Estimates, from a fitted model

For each compound: ML-estimated band gap [eV]; ML-estimated thermal conductivity k [W/(m K)]; ML-estimated volume per atom [Å³/atom]; ML-estimated heat of formation [eV/atom]
CaTa2V2O10.99S0.01 (R-3m, rhombohedral) is 2.58 2.81 14.42 -2.9
AuAgI3 (I4/mmm, tetragonal) is 1.10 0.401 33.7 -0.19
Ca2.89Y1.11Bi3 is 0.24 1.42 31.4 -1.0
Ca2NbS6Sc is 1.34 1.46 21.1 -1.9
WCa4N4Cl2 is 3.15 2.97 18.66 -1.6
BH5CNbO4F is 4.16 2.15 9.96 -1.5
MnCaS3 is 1.47 1.77 20.5 -1.4
Cd0.04OZn0.96 is 3.09 18.7 12.19 -1.8
NbTa3K6S25 is 1.98 0.98 24.8 -0.9
KAg2BiS3 is 1.55 0.365 24.5 -0.51
B3NaO10Sb2 is 4.35 3.73 11.02 -2.2
Ga1.88Fe0.12O3 is 4.09 7.9 10.59 -2.2
Fe1.8Ga0.2O3 is 2.26 7.7 10.26 -1.8
Ge5Cl9.6F2.4 is 4.43 0.75 25.9 -1.2
Fe0.08Pb0.92Se (Fm-3m) is 0.31 1.10 28.1 -0.48
TlGa3K2Te6 (C2/c, monoclinic) is 1.24 0.65 33.0 -0.67
BiFe0.98Ni0.02O3 is 2.27 3.41 12.92 -1.5
Mn0.1479Zn0.8381Te0.755Sb0.259 is 1.29 1.78 27.4 -0.43
Gd0.52Y0.48VO4 is 3.63 7.0 13.58 -3.2
CuCs2I2Cl2 is 1.70 0.481 37.3 -1.4
InCs3Te3 is 2.42 0.479 46.9 -1.1
Sr8.007Ge2.0021Si0.0409Bi7.949Se24 is 0.71 0.457 28.4 -1.1
Na2SnAs2 is 1.05 1.65 26.3 -0.41
ZnSc2Se1.72S2.28 is 1.71 2.83 22.0 -1.7
Bi2Te2Ge2Se3 (R-3m, rhombohedral) is 0.47 0.59 27.4 -0.31
Nb2Cs3SbS11 is 1.99 0.69 28.9 -1.0
Al1.92In0.08GaN3 is 4.62 18.6 10.93 -1.3
SnIn2S5 is 1.90 1.62 22.3 -0.65
Al0.3Ga0.7AsO4 (P3121, trigonal) is 5.52 4.07 13.47 -2.0
SnP0.94As0.06Se3 is 1.69 0.88 25.7 -0.28
Mo2Rb3I9 is 1.85 0.65 39.3 -1.0
PbNa2S4Si is 2.52 0.89 23.1 -1.0